Learned estimates of DFT results for known or invented materials

Li6MnO4 [P-42m]
functional: ML-r2SCAN, quasi-harmonic to first order
r²SCAN orientation-averaged coefficient of linear thermal expansion at 300 K: 19 10⁻⁶/K